Estimates for ideal, clean interfaces

We ran surrogate r2SCAN+rVV10 on a monoclinic TiO(201̄)/face-centered cubic Rh(100) junction and found that its work of separation per unit area is 4.26 J/m².

When an orthorhombic Cu₂GeTe₃(010)/orthorhombic FeB(110) junction is calculated with surrogate r2SCAN+rVV10, the work of separation per unit area is 1.29 J/m².

We ran surrogate r2SCAN+rVV10 on a cubic BaNbO₃(100)/cubic PtSn₂(111) junction and found that its work of separation per unit area is 1.29 J/m².

When an orthorhombic CaSnO₃(001)/cubic La₂O₃(110) junction is calculated with surrogate r2SCAN+rVV10, the work of separation per unit area is 1.53 J/m².

We ran surrogate r2SCAN+rVV10 on a B2 NdCd(100)/vacancy-ordered double perovskite Cs₂ZrCl₆(111) junction (remark: this method failed a lab check: work of separation) and found that its work of separation per unit area is 0.52 J/m².

We ran surrogate r2SCAN+rVV10 on a hexagonal AlB₂(0001)/cubic HfRu(111) junction and found that its work of separation per unit area is 4.71 J/m².

We ran surrogate r2SCAN+rVV10 on a NaCl-type LiI(100)/orthorhombic Ba₂PdF₆(100) junction and found that its work of separation per unit area is 0.92 J/m².

We ran surrogate r2SCAN+rVV10 on Ti(0001) on a NaTaO₃(010) substrate (remark: this method failed a lab check: a work of adhesion's change between two substrates) and found that its interface separation energy is 1.43 J/m².

We ran surrogate r2SCAN+rVV10 on a cubic PtAl(111)/monoclinic BeP₂(111̄) junction (remark: this method failed a lab check: work of separation) and found that its work of separation per unit area is 2.15 J/m².

We ran surrogate r2SCAN+rVV10 on a rhombohedral KErTe₂(101̄1)/spinel ZnCr₂O₄(110) junction and found that its work of separation per unit area is 1.04 J/m².

When Cr(110) on a BaSO₄(100) substrate is calculated with surrogate r2SCAN+rVV10 (remark: this method failed a lab check: a work of adhesion's change between two substrates), the interface separation energy is 0.87 J/m².

We ran surrogate r2SCAN+rVV10 on a rhombohedral As(0001)/tetragonal AlInP₂(112) [zincblende (110)] junction (remark: this method failed a lab check: work of separation) and found that its work of separation per unit area is 0.44 J/m².